| compound | symmetry | method | static dielectric constant ε_0 |
|---|---|---|---|
| Al₂BaS₂Se₂ | Cccm | ML-r2SCAN and r2SCAN+rVV10 | 8 |
| FeMgO₈Y₄ | Cm | ML-r2SCAN+U and HSE06 | 16 |
| MnSe | P6₃/mmc | ML-r²SCAN | 21 |
| RbYO2 | P63/mmc | ML-r2SCANh | 13 |
| Al₂CdGa₄Mg₂Te₁₂ | P-1 | ML-r²SCAN | 11 |
| GaHo₂Pd₂Sb | I-42d | ML-r²SCAN | 22 |
| Al₅Sb₃Te₃ | Cm | ML-r²SCAN | 11 |
| MoSeTe₃W | P-6m2 | ML-r2SCAN and r2SCAN+rVV10 | 15 |
| MgBe2Bi2Se6 | P3m1 | ML-r2SCAN and r2SCAN+rVV10 | 25 |
| chalcopyrite MgSb₂Si | - | ML-HSEsol | 12 |
| LaInO3 | R-3c | ML-r2SCANh | 31 |
| AsMnOY | P4/nmm | ML-r2SCAN and HSE06 | 19 |